Machine-learning estimates, not calculations

{"formula": "tetragonal MoO₂(100) on top of MgI₂(0001)", "xc": "ML-estimated r2SCAN+rVV10", "remark": "this method failed a lab check: work of separation", "ideal work of separation [J m⁻²]": 0.2}
{"formula": "P3121 Se(10-10) on I4/mmm Cs2HgO2(101)", "xc": "ML-estimated r2SCAN+rVV10", "ideal work of separation [J m⁻²]": 0.28}
{"formula": "MoSi₂(110) on top of SnTe(111)", "xc": "ML-estimated r2SCAN+rVV10", "remark": "this method failed a lab check: work of separation", "ideal work of separation [J m⁻²]": 1.16}
{"formula": "Pbcn MgTe2O5(001) on Fm-3m Xe(110)", "xc": "ML-estimated r2SCAN+rVV10", "ideal work of separation [J m⁻²]": 0.17}
{"formula": "AuBr(001) on top of K₃As(0001)", "xc": "ML-estimated r2SCAN+rVV10", "ideal work of separation [J m⁻²]": 0.66}
{"formula": "Fe(111) on top of BeTe(111)B", "xc": "ML-estimated r2SCAN+rVV10", "remark": "this method failed a lab check: work of separation", "ideal work of separation [J m⁻²]": 1.74}
{"formula": "Al(111) in contact with Ta-terminated Ta₂N(101̄1) (ε-Fe2N structure)", "xc": "ML-estimated r2SCAN+rVV10", "remark": "this method has passed no lab check, and failed one on pairs that react", "ideal work of separation [J m⁻²]": 3.63}
{"formula": "P63/mmc C(0001) on I41/amd Mg2NF(100)", "xc": "ML-estimated r2SCAN+rVV10", "remark": "this method failed a lab check: work of separation", "ideal work of separation [J m⁻²]": 0.43}
{"formula": "MgAu(110) on top of TiAlN₂(110) [rock salt (100)]", "xc": "ML-estimated r2SCAN+rVV10", "ideal work of separation [J m⁻²]": 1.15}
{"formula": "P6/mmm AlB2(0001) on Pnma ThSe2(001)", "xc": "ML-estimated r2SCAN+rVV10", "remark": "this method failed a lab check: work of separation", "ideal work of separation [J m⁻²]": 1.02}
{"formula": "SrPd₅(101̄0) on top of Ag₃Sn(100)", "xc": "ML-estimated r2SCAN+rVV10", "ideal work of separation [J m⁻²]": 2.82}
{"formula": "AlAs(110) on top of CuAlS₂(101)", "xc": "ML-estimated r2SCAN+rVV10", "ideal work of separation [J m⁻²]": 0.96}
{"formula": "YP(100) on top of InGaP₂(001) [zincblende (100)]", "xc": "ML-estimated r2SCAN+rVV10", "remark": "this method failed a lab check: work of separation", "ideal work of separation [J m⁻²]": 1.25}
{"formula": "WC(101̄1) on top of Pt₂Si₃(101̄0)", "xc": "ML-estimated r2SCAN+rVV10", "ideal work of separation [J m⁻²]": 3.25}
{"formula": "TiAl(001) on top of Ti₂InN(101̄0)", "xc": "ML-estimated r2SCAN+rVV10", "ideal work of separation [J m⁻²]": 2.65}
{"formula": "Mg(101̄0) on top of CoSi(111)", "xc": "ML-estimated r2SCAN+rVV10", "ideal work of separation [J m⁻²]": 2.72}